Output of a DFT surrogate for materials that may not exist (not simulated directly).

According to ML-r2SCAN, BaGeSi3O9 (P-6c2) has a vibrational Helmholtz free energy at 298 K of 70 meV/atom.